Estimates, from a fitted model

Key facts about Sr4YB3O10
• ML-estimated low-frequency dielectric constant: 7.1